# Approximate values from a learned model for known or invented materials (not simulated directly)

When BaSr5Au3 [P2/m] is calculated with ML-r2SCAN meta-GGA, the single-crystal elastic constant C12 is 17 GPa.
When BaZrSn6 [R-3m] is calculated with ML-r2SCAN meta-GGA, the single-crystal elastic constant C12 is 36 GPa.
When AgAs₂SnSr₂ [C2, #5] is calculated with ML-r2SCAN meta-GGA, the single-crystal elastic constant C12 is 33 GPa.
When ordered Cd₀.₁₂₅Mg₀.₈₇₅Se [F4̄3m, #216] is calculated with ML-r2SCAN meta-GGA, the single-crystal elastic constant C12 is 44 GPa.